Within ML-r2SCAN+rVV10, rhodium(011̄5) surface [#166] is found to have a WF of 5.10 eV.
Within ML-r2SCAN meta-GGA, Mo₃Ti/amorphous SiO₂ (remark: a learned potential made the glass; this method failed a lab check) is found to have an effective work function of 3.96 eV.